Estimates for ideal, clean interfaces

Formula	Functional	Remark	Work of separation (WoS) [J/m^2]
DyH2 (110) [Fm-3m] grown on NbGa3 (112) [I4/mmm]	surrogate r2SCAN+rVV10	-	1.94
ScGe2 (010) [Cmcm] grown on V (100) [Im-3m]	surrogate r2SCAN+rVV10	-	3.92
Co2MnGa (110) [Fm-3m] grown on YB2 (10-11) [P6/mmm]	surrogate r2SCAN+rVV10	-	3.23
NiSb (10-10) [P63/mmc] grown on Tb2O2Te (102) [I4/mmm]	surrogate r2SCAN+rVV10	this method failed a lab check: work of separation	0.76
P6/mmm HfB2(10-11) on I4/mcm Zr2Ni(110)	surrogate r2SCAN+rVV10	-	4.1
YGe (001) [Cmcm] grown on PtCoO2 (0001) [R-3m]	surrogate r2SCAN+rVV10	-	4.73
ZnS (111)B [F-43m] grown on BaZnOS (001) [Cmcm]	surrogate r2SCAN+rVV10	-	0.62
Cr3C2 (001) [Pnma] grown on ThTe (110) [Pm-3m]	surrogate r2SCAN+rVV10	-	3.12